# Predictions of a model fitted to DFT for real and hypothetical materials (not first-principles results)

ML-r2SCAN with HSE06 band edges run on CuAl₂/Ge(100) interface (remark: this method failed a lab check) finished: n-type Schottky barrier height = 0.57 eV
ML-r2SCAN+rVV10 run on monoclinic C₁₃H₁₄I₂N₂Cd in #11, (1 0 0) slab, from the bulk band edges finished: ionization potential (IP) = 5.68 eV
ML-r2SCAN run on tetragonal Sn₃Ti₂O₁₀ in #136 finished: G-modulus = 107 GPa
ML-r2SCAN run on rhombohedral Rb₆SeI₄ in #167 finished: G-modulus = 5.4 GPa
ML-r2SCAN run on Ag in Fm-3m, dilute Sc solute finished: enthalpy of dissolution of the solute from its elemental form = -0.50 eV
ML-r2SCAN run on MgAl in I41/a, neutral Al vacancy, Al-rich finished: formation enthalpy = 0.79 eV
ML-r2SCAN run on glassy Ti₀.₅₂Ge₀.₃₁Al₀.₁₇O₁.₉₁₅ (remark: a learned potential made the glass) finished: zero-frequency dielectric constant = 15.0
ML-r2SCAN+U run on rhombohedral LiMo₃S₁₆P₃ in #146 finished: me* = 4.5 m_0
an ML model of the study of adsorption in HSE06+D4 (starting from r2SCAN's structures) run on hexagonal HfSc₄P₅ in #194, (101̄1) slab finished: HSE06-D4 Ead of O = -2.03 eV
ML-r2SCAN+rVV10 run on rhombohedral KBaYB₂O₆ in #160, (0001) slab, from the bulk band edges finished: ionization potential (IP) = 3.93 eV
ML-r2SCAN run on orthorhombic CuBa₂O₃ in #71 finished: average linear thermal expansion coefficient at room temperature = 13.1 ×10⁻⁶ K⁻¹
ML-r2SCAN run on BaB4Se7 in Pmn21 finished: hole mass = 1.16 m_0
an ML model of a learned potential run on amorphous As48Ge11Se41 finished: mass density ρm = 4.30 g/cm³
ML-r2SCAN run on orthorhombic Ir₂NiCoMg₂ in #63 finished: estimated energy band gap = 0.00 eV
ML-r2SCAN+rVV10 run on C6H12ClNO2 in P21 finished: estimated energy band gap = 5.57 eV
ML-r2SCAN+rVV10 run on cubic ScPt₃(110)/orthorhombic Ag₅SbS₄(010) interface (remark: this method failed a lab check) finished: work of separation per unit area = 2.19 J/m²
ML-r2SCAN+rVV10 run on cubic SrTe(100)/cubic ZnGa₂O₄(100) interface (remark: this method failed a lab check) finished: work of separation per unit area = 1.20 J/m²
ML-r2SCAN run on amorphous SiO2/HfO2 with an oxide layer of 75% Sn and 25% Nb (remark: a learned potential made the glass; this method failed a lab check; the HfO2 is largely crystalline) finished: Vt shift = -0.092 V
ML-r2SCAN run on orthorhombic Co₃IrY₂ in #69 finished: G-modulus = 39.5 GPa
ML-r2SCAN run on triclinic ReCrO₄ in #2 finished: hole mass = 2.09 m_0
ML-r2SCAN run on Ga₃Ta/amorphous Al₂O₃ gate stack (remark: a learned potential made the glass; this method failed a lab check) finished: effective gate work function φm,eff = 4.08 eV
ML-HSE06 + SOC run on InGaSb (In fraction 0.1875)–MgSTe (Te fraction 0.5) heterointerface, coherently strained to (110)-oriented GaSb (remark: this method failed a lab check) finished: Ec(MgS₀.₅Te₀.₅) - Ec(In₀.₁₈₇₅Ga₀.₈₁₂₅Sb) = 0.53 eV
ML-r2SCAN run on crystalline W₃OsN₄/amorphous ZrO₂ gate stack, with 4.5 O/nm² at the interface (remark: a learned potential made the glass) finished: work of adhesion Wad for rigid separation = 3.96 J/m²
ML-HSE06 + SOC run on Al0.6875Ga0.3125P0.0625Sb0.9375/InAs0.125P0.875 on GaSb(001) (remark: this method failed a lab check) finished: Ev(Al₀.₆₈₇₅Ga₀.₃₁₂₅P₀.₀₆₂₅Sb₀.₉₃₇₅) - Ev(InAs₀.₁₂₅P₀.₈₇₅) = 0.47 eV
ML-r2SCAN run on orthorhombic TbSeO₃I in #62 finished: clamped-ion permittivity ε∞ computed with the r2SCAN functional = 3.61
ML-r2SCAN+rVV10 run on glassy Al₀.₇₄La₀.₂Y₀.₀₆O₁.₅ (remark: a learned potential made the glass) finished: formation energy = -3.39 eV atom⁻¹
ML-r2SCAN run on glassy SiSrOxNy (Si:Sr = 87:13, O:N = 80:20) (remark: a learned potential made the glass) finished: estimated band gap including tail states = 3.62 eV
ML-r2SCAN run on trigonal ZnCaNa in #164 finished: estimated energy band gap = 0.00 eV
ML-HSE06 run on orthorhombic YF₃ in #62, interstitial F (remark: further charges may be stable) finished: (+/0) thermodynamic transition level above the valence band edge = 1.08 eV
ML-r2SCAN+U and HSE06 run on tetragonal Fe₂Sr₃O₄Te₂ in #82 finished: ε∞ = 5.37
ML-r2SCAN run on orthorhombic Ti₂Mg₃O₇ in #36 finished: ε∞ = 4.75
ML-r2SCAN+rVV10 run on 1L PtS₂ contacted by Ir(100) finished: work of adhesion W_adh for rigid separation = 2.19 J/m²